All results below come from a machine-learned surrogate that estimates what the named method would give; none is a calculation or measurement. Some random noise has been added.

For O at a site normally held by C as a nearest neighbour of N substituting for C in 3C-SiC, the surrogate HSE06 binding energy (neutral pair relative to its separate neutral parts, positive if bound) is 1.5 eV.
Note on O occupying one Se site with an extra Ti atom on the monolayer as its nearest neighbour in monolayer WSe2 (remark: all defects neutral): binding energy with surrogate HSE06 is 1.7 eV.
Based on surrogate HSE06, the neutral complex binding energy for an interstitial Ag atom as a nearest neighbour of the Nb_i defect in rutile TiO2 is estimated at -0.33 eV.
This section concerns an extra Mn atom between lattice sites with N substituting for O as its nearest neighbour in MgO, whose association energy (energy released on pairing, with all species neutral) in surrogate HSE06 is 4.0 eV.
The surrogate HSE06 data give the neutral binding energy (referenced to the two isolated neutral defects, positive if pairing is favoured) for the nearest-neighbour pair of the W vacancy and substitutional Sb on the W site in monolayer WS2 as about 0.90 eV.
Based on surrogate HSE06, the neutral complex binding energy for a defect pair in litharge-type SnO with S at a site normally held by O next to As substituting for Sn is estimated at 0.6 eV.
For a pair of adjacent defects in GaP (F-43m) comprising substitutional Sr on the Ga site and an extra N atom between lattice sites, the surrogate HSE06 neutral complex binding energy is about 1.16 eV.
If surrogate HSE06 is used for the nearest-neighbour pair of one Nb atom in place of a host Ge atom and Li at a site normally held by Ge in quartz-type GeO2, the resulting binding energy (cost of moving the two defects far apart, all species neutral) is 4.7 eV.
Surrogate HSE06 complex binding energy (sum of the two neutral formation energies minus that of the neutral pair) for an extra Cr atom between lattice sites adjacent to Mo at an interstitial site in wurtzite GaN: 2.2 eV.
Surrogate HSE06 predicts the complex binding energy (sum of the two neutral formation energies minus that of the neutral pair) for a complex of one Cl atom adsorbed on the sheet and the Ni adatom at nearest-neighbour separation in monolayer MoTe2 to be 2.1 eV.
The entry for a single Nb atom replacing Al next to H substituting for N in wurtzite AlN records the surrogate HSE06 neutral-state binding energy as about 2.7 eV.
For vanadium at a site normally held by W and Sc occupying one W site side by side in WSe2 (P63/mmc), surrogate HSE06 gives the complex binding energy (sum of the two neutral formation energies minus that of the neutral pair) as 0.27 eV.
In surrogate HSE06, the defect-defect binding energy associated with a pair of adjacent defects in rutile GeO2 comprising substitutional Ga on the Ge site and B occupying one Ge site (remark: all defects neutral) is about 0.28 eV.
What does surrogate HSE06 give for the neutral binding energy (referenced to the two isolated neutral defects, positive if pairing is favoured) of the Se-on-As substitution as a nearest neighbour of interstitial Hf in zinc-blende AlAs? 0.37 eV.
Evaluating the binding energy (cost of moving the two defects far apart, all species neutral) for the Ti_i defect adjacent to the Mn-on-B substitution in cubic BN with surrogate HSE06 gives 1.55 eV.
